Estimated by a model fitted to DFT

* 4H-SiC, Ga_Si–Se_Si center: ML-estimated HSE (remark: shallow levels aren't counted) charge-state transition level (−1/0) referenced to the VBM 2.62 eV
* monoclinic HfO2, Y_Hf–O_i center: ML-predicted HSE association energy (positive if bound) for neutral pair from neutral constituents 1.08 eV
* monoclinic ZrO2 (space group P2_1/c, monoclinic), Cd_Zr–In_Zr center: ML-predicted HSE (remark: shallow levels aren't counted) charge-state transition level (0/+1) referenced to the VBM 0.41 eV